Formula & Space group & Theory & Predicted band gap [eV] \\
\hline
orthorhombic RbCdSbTe$_{3}$ & Cmcm & ML-HSE & 0.82 \\